Approximate values from a learned model.

| Compound | Space group | Method | Elastic constant (C44) [GPa] |
|---|---|---|---|
| MnGaAuO₄ | Cmcm | ML-r²SCAN+U | 33.0 |
| Ba4RhAg2 | C2/m | ML-r2SCAN meta-GGA | 11.5 |